Surrogate-model predictions

Calculations on Sc on C's site next to Zn on C's site in 4H-SiC with ML-estimated HSE06 (remark: shallow levels aren't counted) yield a thermodynamic charge transition level (+2/+1) from the valence band of 0.35 eV.

Calculations on Mn on Al's site next to interstitial N in wurtzite AlN [P63mc] with surrogate HSE06 (remark: shallow levels aren't counted) yield a -2/-4 charge-state transition energy above the VBM of 5.47 eV.

Calculations on the first-neighbour pair formed by Te on the Si sublattice and an interstitial Mn atom in silicon with estimated HSE06 (remark: shallow levels aren't counted) yield a thermodynamic charge transition level (+2/+1) from the valence band of 0.3 eV.

With ML-predicted HSE06, we obtain for one S atom in place of a host O atom immediately neighbouring Li on the Hf sublattice in ferroelectric orthorhombic HfO2 (remark: shallow levels aren't counted) a transition level above valence band (+1/-1) of 2.53 eV.

With estimated HSE06, we obtain for one Mg atom in place of a host Ga atom and W at a site normally held by In side by side in InGaZnO4 [P2/m] (an ordered alloy) (remark: shallow levels aren't counted) a ε(+2/+1) − E_V of 2.33 eV.

With surrogate HSE06, we obtain for the first-neighbour pair formed by substitutional As on the Zn site and N on the Te sublattice in zinc-blende ZnTe (remark: shallow levels aren't counted) a transition level above valence band (0/-2) of 1.56 eV.

Calculations on a nearest-neighbor pair of a hydrogen interstitial and sodium on the aluminum site in α-Al2O3 with estimated HSE06 (remark: shallow levels aren't counted) yield a +1/0 level relative to the VBM of 0.89 eV.

With ML-HSE06, we obtain for a complex of a Be atom occupying a Mo site and Mg on the Mo site in 2H-MoS2 (remark: shallow levels aren't counted) a E(0/-1) − E_VBM of 0.35 eV.

Calculations on the 1NN complex of one H atom in an interstitial position with the Nb-on-B substitution in bulk hexagonal BN with surrogate HSE06 (remark: shallow levels aren't counted) yield a ε(+1/0) − E_V of 3.15 eV.

Calculations on substitutional In on the Cu sublattice beside Ga substituting for Cu in cuprite (Cu2O) with surrogate HSE06 (remark: shallow levels aren't counted) yield a location of ε(+2/+1) above the valence band edge of 0.8 eV.

Calculations on Ga substituting for Zr directly beside substitutional Be on the Zr site in Hf0.5Zr0.5O2 in hafnia's polar orthorhombic form, with Hf and Zr in alternate (001) planes with ML-estimated HSE06 (remark: shallow levels aren't counted) yield a transition level above valence band (-3/-5) of 5.49 eV.

With ML-estimated HSE06, we obtain for interstitial O beside Ba replacing an In atom in bixbyite In2O3 (remark: shallow levels aren't counted) a 0/-1 charge-state transition energy above the VBM of 1.58 eV.